Estimated by a model fitted to DFT

ML-predicted HSE06 gives an empty Si lattice site as a nearest neighbour of Li on the Si sublattice in β-Si3N4 (P63/m) (remark: shallow levels aren't counted) a ε(-5/-6) − E_V of 3.84 eV.
ML-HSE06 gives the 0 state of C on the O site paired with a O vacancy in wurtzite BeO an energy barrier for diffusion (excluding formation) of 4.3 eV.
ML-predicted HSE06 predicts that substitutional P on the O site immediately neighbouring interstitial Li in rutile GeO2 has an association energy for P_O(+5) + Li_i(+1) → P_O–Li_i(+6) of -1.12 eV.
ML-r2SCAN predicts that Pd(Ta) diffusing via V(Ta) in TaC (Fm-3m) (rock-salt) has a rate-limiting migration barrier of 4.48 eV.
ML-HSE06 gives B on Zn's site next to Se on O's site in wurtzite ZnO a binding energy for B_Zn(+1) + Se_O(0) → B_Zn–Se_O(+1) of 0.56 eV.
estimated HSE06 predicts that B on Si's site next to Fe on Hf's site in hafnon, HfSiO4 has a complex binding energy for total charge +1 of 0.65 eV.
surrogate HSE06 gives Zr at a site normally held by Ga and the Be interstitial on neighbouring sites in β-Ga2O3 (remark: shallow levels aren't counted) a ε(+3/+1) above the valence band maximum of 3.6 eV.
surrogate HSE06 gives the 1NN complex of Ga substituting for Y with an interstitial F atom in C-type Y2O3 (remark: shallow levels aren't counted) a position of the 0/-1 level above the VBM of 1.46 eV.
ML-HSE06 gives substitutional Ag on the Hf site adjacent to a single O vacancy in polar orthorhombic HfO2 (Pca21) a binding energy (attraction positive) for Ag_Hf(-1) + v_O(+2) → Ag_Hf–v_O(+1) of 1.6 eV.
surrogate HSE06 gives one Li atom in place of a host Si atom as a nearest neighbour of the Sc_Zr substitutional defect in zircon (ZrSiO4) (remark: shallow levels aren't counted) a transition level above valence band (+2/+1) of 0.09 eV.
estimated HSE06 gives Na substituting for Ga next to a K interstitial in wurtzite GaN an equilibrium binding energy at mid-gap of 1.34 eV.
ML-estimated HSE06 predicts that the In-on-Hf substitution directly beside the Y-on-Zr substitution in Hf0.5Zr0.5O2 in hafnia's polar orthorhombic form, with Hf and Zr in alternate (001) planes has a reaction energy gain for In_Hf(+1) + Y_Zr(0) → In_Hf–Y_Zr(+1) of 0.83 eV.
surrogate r2SCAN gives interstitial germanium diffusion in GaSb (F-43m) (zinc-blende, charge 0) a migration barrier of 0.63 eV.
ML-estimated HSE06 gives Al at a Sc site paired with a C_O substitution in cubic Sc2O3 (Ia-3) (remark: shallow levels aren't counted) a position of the +2/0 level above the VBM of 3.36 eV.
ML-estimated HSE06 gives Cd on Ca's site next to Sr on Ca's site in fluorite CaF2 a complex binding energy, Cd_Ca(0) + Sr_Ca(0) → Cd_Ca–Sr_Ca(0) of 0.18 eV.
ML-HSE06 gives the 1NN complex of one Na atom in place of a host La atom with a single C atom replacing O in rhombohedral perovskite LaAlO3 (remark: shallow levels aren't counted) a position of the +4/+2 level above the VBM of 2.19 eV.
ML-estimated HSE06 predicts that Cu migration by the interstitial mechanism in YF3 (Pnma) (orthorhombic, charge +1) has a long-range migration barrier of 1.05 eV.
ML-predicted r2SCAN gives interstitial Mo, q = +1 in zinc-blende InP a kinetic barrier to long-range diffusion of 1.01 eV.
ML-r2SCAN predicts that S substituting Si and migrating via a Si vacancy in C54 TiSi2 has a hopping barrier for long-range diffusion of 0.97 eV.
ML-HSE06 gives S migration by the vacancy mechanism in ZrO2 (P42/nmc) (tetragonal, on O's site, paired with a vacancy of O, charge +2) a migration barrier of 1.55 eV.
ML-estimated r2SCAN gives Ta atom at an interstitial site in the +1 charge state in ZnSe (F-43m) (zinc-blende) an activation energy for migration of 1.18 eV.
ML-HSE06 gives interstitial F next to substitutional S on the O site in bixbyite In2O3 (remark: shallow levels aren't counted) a +3/+1 level relative to the VBM of 1.04 eV.
ML-estimated HSE06 gives the O interstitial adjacent to one Ca atom in place of a host Si atom in α-quartz SiO2 (remark: shallow levels aren't counted) a (+2/+1) level measured from the valence band maximum of 1 eV.
estimated HSE06 predicts that the 1NN complex of an extra Fe atom between lattice sites with the Sn-on-Si substitution in 3C-SiC (remark: shallow levels aren't counted) has a ε(+2/+1) referenced to the valence band edge of 0.43 eV.